Surrogate-model predictions

ML-predicted HSE06 predicts that B on Si's site next to vanadium (V, which isn't a vacancy) on Si's site in 3C-SiC in F-43m has an association energy for B_Si^- + vanadium_Si^0 → (B_Si-vanadium_Si)^- (energy cost of separating the pair) of 0.13 eV.
ML-estimated HSE06 predicts that Si in place of one O atom next to a Fe atom at an interstitial site in monoclinic HfO2 has an energy lowering upon pairing, Si_O(-1) + Fe_i(+1) → Si_O–Fe_i(0) of 1.69 eV.